crystal  space group  system  theory  result
rhombohedral Ca$_{2}$YCu$_{2}$As$_{2}$S  R$\bar{3}$m, rhombohedral  -  ML-GGA-PBEsol  resistivity at 300 K 29.4 μΩ cm
orthorhombic intermetallic Dy$_{3}$Zn$_{4}$Sn$_{4}$  Immm, orthorhombic  (011) facet  ML-RPBE  adsorption energy of N by RPBE -0.21 eV